Machine-learned estimates follow: all values approximate what the named method would give, and none is a calculation or measurement. Some random noise has been added.

The pairwise binding energy for one Hf atom in an interstitial position as a nearest neighbour of interstitial Mn in germanium (remark: all defects neutral), according to ML-HSE06, is 2.2 eV.
For the neutral-state binding energy for the nearest-neighbour pair of the N interstitial and substitutional P in C (Fd-3m), the ML-HSE06 value is about 3.2 eV.
For reference, the ML-r2SCAN relaxed work of separation for Mo(110) bonded to Na2O(111) (antifluorite structure) with a sheet density of 1.2e15 O atoms per cm² in between (remark: not checked against measurements) is 0.84 J/m2.
In the case of Ir(001) on RuO2(110) (rutile structure) with O at 0.64 monolayer coverage trapped beneath the film (remark: this method has passed no lab check, and failed one on pairs that react), the relaxed work of separation (impurity left on the energetically preferred surface) from ML-r2SCAN+rVV10 is 1.2 J/m².
According to ML-HSE06, the defect-pair binding energy (all species neutral, positive for attraction) for vanadium at an interstitial site immediately neighbouring the As_Ge substitutional defect in SiGe (F-43m) equals 0.50 eV.
Turning to F at an interstitial site directly beside interstitial Zn in SiGe, ordered as zinc blende (the real alloy is random), the ML-HSE06 neutral binding energy (referenced to the two isolated neutral defects, positive if pairing is favoured) amounts to 1.4 eV.
The ML-r2SCAN number for the work of separation after relaxation of Rh(001)/bixbyite-type Sc2O3(110) with S impurities at 7.3e14 cm⁻² between film and substrate (remark: not checked against measurements) is about 0.40 J/m2.
The predicted relaxed adhesion energy (work per area to split the interface, minimized over which surface keeps the impurity) for Mo(110) deposited over an amount of N equivalent to 1/3 ML on Ti-ended tetragonal perovskite-type PbTiO3(100) (remark: not checked against measurements), using ML-r2SCAN, is about 0.8 J/m2.
Estimated total neutral-cluster binding energy for a vacancy whose nearest neighbours include three Ge and one N in silicon (ML-HSE06): 3.67 eV.
For the dopant segregation energy (positive if the dopant prefers the semiconductor interior to every interface site) for substitutional Mg on the Si site where PtAl2 meets Si(110) (remark: an idealized interface), the ML-r2SCAN value is about -3.4 eV.
Question: For a single Sc interstitial adjacent to Sr on the Ca sublattice in fluorite CaF2, what is the neutral complex binding energy in ML-HSE06? Answer: 1.2 eV.
